Estimates for ideal, clean interfaces

film of hexagonal WB₂(0001) on CsCl-type NdZn(110) by estimated r2SCAN+rVV10 => work of separation 3.4 J/m²
film of half-Heusler YPtSb(100) on monoclinic TaON(111̄) by estimated r2SCAN+rVV10 => work of separation 1.3 J/m²
CuZn(110) bonded to B-terminated TaB₂(0001) by estimated r2SCAN+rVV10 (remark: this method has passed no lab check, and failed one on pairs that react) => work of separation 2.6 J/m²
film of C15 ZrW₂(110) on fcc Ag(111) by estimated r2SCAN+rVV10 => work of separation 3 J/m²
film of α-MoB(001) on tetragonal CdZnTe₂(001) [zincblende (100)] by estimated r2SCAN+rVV10 (remark: this method failed a lab check: work of separation) => work of separation 1.2 J/m²
film of rhombohedral KYS₂(0001) on orthorhombic Cs₂P₃(001) by estimated r2SCAN+rVV10 => work of separation 0.6 J/m²
film of hexagonal Hf₂S(0001) on orthorhombic Pd₃Te₂(021) by estimated r2SCAN+rVV10 => work of separation 3.6 J/m²
Cu₃Au(111) bonded to VC(110) by estimated r2SCAN+rVV10 (remark: this method has passed no lab check, and failed one on pairs that react) => work of separation 3.4 J/m²
film of cubic HfO₂(110) on rhombohedral Fe₂O₃(011̄2) by estimated r2SCAN+rVV10 => work of separation 2 J/m²
Pm-3m TiRe(110) on P63/mmc Ti(10-11) by estimated r2SCAN+rVV10 => work of separation 4.9 J/m²
film of orthorhombic Pd₃Te₂(010) on orthorhombic ZnSb(100) by estimated r2SCAN+rVV10 (remark: this method failed a lab check: work of separation) => work of separation 1.1 J/m²
P63/mmc V2AlC(0001) on Fm-3m BaF2(110) by estimated r2SCAN+rVV10 (remark: this method failed a lab check: work of separation) => work of separation 0.6 J/m²